Estimates, from a fitted model

Columns: ML-estimated band-gap energy [electron volts]; ML-estimated highest phonon frequency [cm⁻¹]; ML-estimated enthalpy of formation [eV/atom]; ML-estimated volume per atom [Å³]; ML-estimated modulus of compression [GPa]
Tb1.95Bi0.05Ti2O7: 3.4 774 -3.6 11.86 204
Cs0.1CaLi0.9H3: 4.2 1147 -0.57 10.95 38.6
Cs0.8K0.2GaS2 (space group C2/c): 3.7 422 -1.3 28.8 23.4
Sm0.9La0.1Br3: 4.2 187 -2.2 29.6 28.6
Sn0.98In0.02S: 1.1 274 -0.52 24.6 33.8
Cs0.4Rb0.6AsSe2: 1.8 275 -0.68 33.0 14.3
Pb2.83Sn0.17O4: 2.4 596 -1.1 18.09 40.1
LuBi3TeO9: 2.7 733 -1.7 14.20 97
Zn2Sn2BN5: 2.0 1104 -0.30 11.94 152
Tm0.16Y1.84Te3 (space group Fddd): 1.0 191 -1.6 33.1 41.3
AlN0.95C0.05: 5.8 790 -1.6 10.38 214
Bi2NiS4: 0.62 324 -0.38 22.0 41.5
K0.81Li0.19Ag2PS4: 2.9 552 -0.59 22.3 42.7
K3RbSe2O8: 5.2 916 -1.6 17.48 26.8
Cs4Pb3MnI12: 2.0 146 -1.1 44.7 13.4
CaGaBO3F2 (space group P-62c): 6.4 1314 -3.1 10.91 90
K2Cd5POs4O17: 1.1 911 -1.5 13.51 111
Na2Nd4V3Br9O8: 1.8 688 -2.6 20.8 39.2
CsGdTe0.15HgSe2.85: 2.4 228 -1.4 31.4 28.4
MgAg2SiS4: 3.3 528 -0.8 21.3 62
Tl7Ag36Se22: 0.54 193 -0.19 22.4 49.5
TlH4NI4: 2.2 2214 -0.31 26.0 9.8
K5Dy3Ni3S10: 1.4 379 -1.5 24.0 36.9
AsGd0.9O8Tb0.1V2: 2.7 970 -2.6 13.04 112
strontium thioaluminate: 5.0 508 -1.7 23.3 41.8
Eu5Ge3S12: 2.0 398 -1.6 23.8 47.2
NaZn0.97Mg0.03Sb: 0.52 210 -0.39 24.9 31.1
RbAs0.01P0.99PbO4: 4.4 1078 -2.2 16.74 31.4
Cu0.85Ag0.15BiP2Se6: 1.3 462 -0.22 24.8 33.0
Ca0.8Cd0.2F2: 9.0 397 -3.9 13.30 87
DyTl3Sb4Te10S2: 0.43 244 -0.38 31.5 29.3
Ba2HoNbS6: 1.4 426 -2.0 24.7 69